Estimated by a model fitted to DFT

Formula	Symmetry	Case	Theory	Remark	Result
wurtzite GaN	P63mc	Sn on Ga's site next to W on Ga's site	ML-predicted HSE06	-	pair binding energy for a Fermi level at the conduction band's bottom 0.12 eV
GaP	-	Na substituting Ga and migrating via a Ga vacancy in charge state -5, zinc-blende	ML-r2SCAN	-	migration barrier 2.15 eV
3C-SiC	F-43m	complex of one Te atom in place of a host C atom and interstitial H at nearest-neighbour separation	ML-estimated HSE06	shallow levels aren't counted	+3/+1 level relative to the VBM 0.66 eV
zinc-blende CdTe	-	C on Te's site next to Cl on Te's site	estimated HSE06	-	equilibrium binding energy at mid-gap 0.59 eV
tetragonal SrTiO3	-	As_Ti-Nb_Sr pair	ML-HSE06	-	binding energy (positive if they attract) (Fermi level at mid-gap) 0.11 eV
fluorite CeO2	-	nearest-neighbour pair of one Ni atom in an interstitial position and a single N interstitial	ML-predicted HSE06	-	binding energy (positive if they attract) (N_i(0) + Ni_i(+1) → N_i–Ni_i(+1)) 0.95 eV
m-HfO2	-	F_i interstitial beside substitutional boron on the hafnium sublattice	estimated HSE06	shallow levels aren't counted	transition level above valence band (-2/-3) 5.52 eV
InP	-	0 state of mobile interstitial Ru, zinc-blende	estimated r2SCAN	-	migration barrier 0.89 eV
HfZrO4	Pc	Si_Hf substitutional defect and the O interstitial side by side, an ordered alloy	surrogate HSE06	shallow levels aren't counted	transition level below conduction band (-2/-3) 0.05 eV
c-In2O3	-	C on O's site next to interstitial Li	ML-HSE06	-	binding energy associated with C_O(+4) + Li_i(+1) → C_O–Li_i(+5) -1.2 eV
rutile SnO2	-	single F atom replacing O next to substitutional W on the Sn site	estimated HSE06	shallow levels aren't counted	ε(+3/+2) referenced to the valence band edge 1.83 eV
beta-Si3N4	-	nearest-neighbour configuration of the Ti_Si substitutional defect and Zr substituting for Si	ML-predicted HSE06	shallow levels aren't counted	0/-1 charge-state transition energy above the VBM 3.48 eV
2H-WSe2	-	Li_i defect directly beside interstitial F	ML-estimated HSE06	-	pair binding energy for a Fermi level at mid-gap 0.56 eV
wurtzite AlN	-	C on N's site next to Re on Al's site	estimated HSE06	shallow levels aren't counted	(-1/-2) level measured from the valence band maximum 5.48 eV
monoclinic ZrO2	-	S on O's site next to a vacancy of O	surrogate HSE06	shallow levels aren't counted	+2/+1 thermodynamic level (from VBM) 4.14 eV
LiTaO3	-	interstitial S atom, q = -2, rhombohedral	ML-estimated r2SCAN	-	long-range migration barrier 1.21 eV